Estimates, from a fitted model

Each compound, then its ML-estimated elastic constant c44 [GPa]
Dy2Ga4NiGe2 (No. 139), 37.3
Ti3N4 (No. 176), 140
BaClBr, 13.6
Fe7W6, 111
MoTbV, 28.6
Dy4SiGe5Se14S4, 17.8
Cd2Ge, 26.4
(NH4)2SnBr6, 6.5
Ti1.19Mn0.81, 64
CrCoAu, 87
Mn3.4Sn0.6, 76
Cs2AgAlCl6, 6.6
CaTl2Co2Cl8, 9.3
Al0.4Sc0.6N, 154
Ti0.5Ag0.5C0.91, 45.4
B2Te3, 21.2
In0.9Hg0.1, 7.8
Hf0.2Pt0.8S2, 27.1
Ho2Zr2O7, 92
Zn2As, 26.3
Na6In2Se2N2O9, 27.5
La0.8Gd0.2, 18.4
La2ScIn10PdPt2, 33.4
Ni0.99Au0.01, 125
LiBr0.1Cl0.9O3, 13.5
PrTl9Te6, 16.0
Mo3Sb2.24Se4.76, 28.4
ZrAu, 79
Ca0.081Tb1.9Mg0.069Sc0.4Mn2.525Si3O12, 64
AgB2, 72
SnSbBrCl4, 8.5
TmNiAl4P2 (No. 166), 64